formula & symmetry & theory & result \\
\hline
Pt$_{24}$Ir$_{4}$Ga$_{2}$Hf$_{7}$Y$_{3}$ & I4/mmm, No. 139 & ML-r²SCAN & reflectance (650 nm) 53.2 % \\
lutetium gadolinium oxide (LuGdO$_{3}$) & Pnma, No. 62 & ML-r²SCAN & electron polaron binding 336 meV \\
Sc$_{6}$IrAg$_{2}$ intermetallic & Immm, No. 71 & ML-r²SCAN & permittivity at 633 nm (ε1) -2.6 \\
ordered CaZnSi$_{0.75}$Sn$_{0.25}$ & P$\bar{6}$m2, No. 187 & ML-r²SCAN & cohesive energy with spin-orbit coupling 3.06 eV/atom \\
rhombohedral F₆RaSn & No. 166 & ML-r2SCAN shifted to the HSE06 gap & onset of direct absorption at 10 per μm 8.60 eV \\
MgFeSi2O6 & P21212 & ML-r2SCAN+U & highest phonon frequency 1147 cm-1 \\
GaNaI$_{3}$Cl & P$\bar{1}$, No. 2 & ML-r2SCAN+SOC & conduction spin splitting coefficient α 0.0000 eV Å \\
Rb$_{3}$SbO$_{3}$ & P2$_{1}$3, No. 198 & ML-r²SCAN & predicted least direct gap slope with log volume -2.24 eV \\